# ML estimates for materials that may not exist (not calculations)

interface between TiAl and Si (111), with interfacial B
functional: ML-DFT-r2SCAN
interface energy: 0.31 J/m²

monolayer MoSSe (S side down) on In(001)
functional: ML-r2SCAN+rVV10
unrelaxed work of separation: 0.45 J/m²

rhombohedral CaBr4S8 (R-3m)
functional: ML-DFT-HSE06
predicted band gap: 2.54 eV

monoclinic C7H5N3OS (P2_1/c)
functional: ML-DFT-HSE06
predicted band gap: 3.37 eV